Output of a DFT surrogate for known or invented materials.

Calculations on Sc(Ca) in Mg3CaSiN4 [I41/a] (growth conditions giving the lowest defect formation energy) with ML-r2SCAN with HSE06 band edges (remark: further charges may be stable) yield a ΔHf (EF = E_VBM + Eg/2) of 0.48 eV.

Calculations on K on Ba's site in Ba3PtZrSe4S2 [Cc] with an ML model of the study of a defect (r2SCAN, against HSE06's band edges, with one trapped carrier's self-interaction removed) (remark: further charges may be stable) yield a defect formation energy at mid-gap under the most favorable growth conditions of 0.06 eV.

Calculations on C(N) in 3C-AlN (growth conditions giving the lowest defect formation energy) with ML-r2SCAN with HSE06 band edges (remark: further charges may be stable) yield a ΔHf (EF = E_VBM + Eg/2) of 1.96 eV.

Calculations on Pb on Cs's site in Cs2Pb2O3 [I213] (in the growth that favours it most) with ML-r2SCAN with HSE06 band edges (remark: further charges may be stable) yield a ΔHf (EF = E_VBM + Eg/2) of 0.98 eV.